Within ML-r2SCAN+rVV10, Pb₃Se₂I₂ in C2/m is found to have a valence-band hole effective mass of 0.5 m₀. The (110) facet of Pd₂C in Pnnm was studied in ML-r2SCAN meta-GGA, where its r2SCAN Ead(COOH) equals -1.0 eV. Within ML-r2SCAN+D4, YScS3 in P21/m is found to have an estimated energy band gap of 1.5 eV. the Nb₃Os/indium arsenide (110) interface was studied in ML-r2SCAN with HSE06 band edges (remark: this method failed a lab check), where its Ec − EF at the interface equals -0.5 eV. Within ML-HSE06 + spin-orbit coupling, a Si₁₋ₓGeₓ (x = 0.90625)/InₓAl₁₋ₓAs (x = 0.6875) heterostructure on In₀.₂₅Al₀.₇₅As(001) (remark: this method failed a lab check) is found to have a VBO (Si₀.₀₉₃₇₅Ge₀.₉₀₆₂₅ relative to In₀.₆₈₇₅Al₀.₃₁₂₅As) of 0.6 eV. Within an ML model of a learned potential, amorphous As94Y6 oxide is found to have a density (d) of 3.6 g/cm³. a-Ge₀.₉Al₀.₁O₁.₉₅ on a ML tungsten diselenide substrate was studied in ML-r2SCAN with hybrid band edges (remark: a learned potential made the glass; this method failed a lab check), where its conduction-band offset ΔEc (Ge₀.₉Al₀.₁O₁.₉₅ relative to WSe₂) equals -0.1 eV. a-Se₃₈Sb₃₀S₁₉Ge₁₃ was studied in an ML model of a learned potential, where its density (d) equals 4.6 g/cm³. Within ML-r2SCAN meta-GGA, Ca₃CuIrO₆ in C2/c is found to have a formation energy of -2.2 eV per atom. Within an ML model of the study of adsorption in HSE06 (starting from r2SCAN+rVV10's structures), the (031) facet of Ho₅AsS₄ in Immm is found to have an E_ads of CO (HSE06) of -0.6 eV. R-3m Ti5Al2C3(0001) on Fm-3m SnTe(110) was studied in ML-r2SCAN+rVV10 with HSE06 band edges (remark: this method failed a lab check), where its Ec − EF at the interface equals 0.2 eV. Within an ML model of the study of adsorption in HSE06 (starting from r2SCAN's structures), the (001) facet of silver orthoarsenate in Pmn2₁ is found to have an E_ads of CO (HSE06) of -0.5 eV. Within ML-HSE06 + spin-orbit coupling, Si0.09375Ge0.90625/Si on Ge(110) (remark: this method failed a lab check) is found to have a VBO (Si₀.₀₉₃₇₅Ge₀.₉₀₆₂₅ relative to Si) of 0.5 eV. Within ML-HSE06 hybrid DFT, BaBiBS₄ in C2/m is found to have an ε∞ of 5.6. Within ML-r2SCAN+rVV10, a-SiO₂-P₂O₅-Al₂O₃-Y₂O₃ (molar ratio 81.7:7.1:5.9:5.3) (remark: a learned potential made the glass) is found to have a mass per unit volume of 2.5 g/cm³. Within ML-r2SCAN+rVV10, BL Ta₂BiS₂ (remark: this method failed a lab check) is found to have a work of adhesion of 0.42 J/m2. Within ML-RPBE, the (10-10) surface of Ti2AuB in P63/mmc is found to have a hydrogen adsorption energy calculated with the RPBE functional of -0.7 eV. Within ML-DFT-LDA, Cu₆GeAs in Fm3̄m is found to have a formation energy of 0.0 eV per atom. A Hᵢ center in MgRbBr₃ in Cmcm was studied in ML-r2SCAN+rVV10 with HSE06 band edges (remark: further charges may be stable), where its (+/0) donor level above the valence band equals 2.9 eV. Within ML-r2SCAN+rVV10 with HSE06 band edges, cubic silicon(110) on cubic strontium titanate (110) is found to have a VBO (Si relative to SrTiO₃) of 3.0 eV. A V_{O} center in AlZrO₃ in P3̄1m was studied in ML-DD-RSH-CAM (remark: further charges may be stable), where its (+/0) donor level above the valence band equals 1.5 eV. Within ML-HSE06 hybrid DFT, O vacancy in Cr2Mo3O12 in Pbcn (remark: further charges may be stable) is found to have a (+/0) donor level above the valence band of 3.3 eV. Within ML-r2SCAN with HSE06's shift, amorphous TiO₂/Al₂O₃-doped SiO₂ (11.2 mol% TiO₂ and 1.5 mol% Al₂O₃) (remark: a learned potential made the glass; this method failed a lab check) is found to have an estimated optical band gap Eg from the Tauc plot of 5.0 eV. a-Se₅₄Ti₄₁Ge₅ was studied in ML-r2SCAN with HSE06's shift (remark: a learned potential made the glass; this method failed a lab check), where its estimated optical band gap Eg from the Tauc plot equals 2.0 eV. Sr₂Al₃Ga₃Si₂N₁₀ in Cc was studied in ML-r2SCAN meta-GGA, where its rigidity modulus equals 103 GPa. Within ML-r2SCAN meta-GGA, ZrNbN₂ in P4/nmm is found to have an electrical resistivity at 300 K of 31 μΩ·cm. the lanthanum disilicide/α-Ga₂O₃(0001) interface was studied in ML-r2SCAN meta-GGA, where its interface energy E_int equals -3.5 J/m2. A Tl_{Zr} center in CsTlZrTe₃ in P2₁/c (optimal growth conditions for forming the defect) was studied in ML-r2SCAN with HSE06 band edges (remark: further charges may be stable), where its formation energy with the Fermi level at midgap equals 0.7 eV. ZrAl3 on diamond(001) was studied in ML-r2SCAN meta-GGA, where its interface energy E_int equals 3.8 J/m2. FrLuSe₂ in R3̄m was studied in ML-HSE06 hybrid DFT, where its estimated energy band gap equals 2.6 eV. Within ML-r2SCAN meta-GGA, the (001) facet of Mn₈As₃Pd₃Rh₃ in C2 is found to have an E_surf of 1.3 J/m2. The (021) facet of ErBiO₃ in Pnma was studied in ML-r2SCAN meta-GGA, where its E_surf equals 0.9 J/m2.